However they are worded, all statements below give machine-learned estimates of the named method's results, not calculations or measurements. Some random noise has been added.

The binding energy (energy released when two neutral defects form a neutral pair) for a pair of adjacent defects in cubic BN comprising a single Cl atom replacing N and an interstitial Ti atom, according to estimated HSE06, is 0.88 eV.
This section concerns a defect pair in SiC (P63mc) with an interstitial Au atom next to one Te atom in place of a host C atom, whose binding energy (separated minus paired, all defects neutral) in estimated HSE06 is 1.84 eV.
The estimated HSE06 data give the neutral-state binding energy for a defect pair in fluorite CaF2 with the Ca vacancy next to the Mo interstitial as 10.7 eV.
Note on HfSiO4 with the Re_Si substitutional defect sitting right next to the Si vacancy: neutral complex binding energy with estimated HSE06 is 5.2 eV.
What does estimated HSE06 give for the binding energy (neutral pair relative to its separate neutral parts, positive if bound) of the first-neighbour pair formed by the Si_Te substitutional defect and an extra H atom between lattice sites in ZnTe? 2.95 eV.
This section concerns GaN containing an extra H atom between lattice sites and a single H atom replacing N as nearest neighbours, whose binding energy (neutral pair relative to its separate neutral parts, positive if bound) in estimated HSE06 is about 2.8 eV.
